Estimated by a model fitted to DFT

Calculations on one N atom in place of a host Se atom as a nearest neighbour of the Mn_Zn substitutional defect in zinc-blende ZnSe with ML-predicted HSE06 (remark: shallow levels aren't counted) yield a transition level above valence band (0/-1) of 0.94 eV.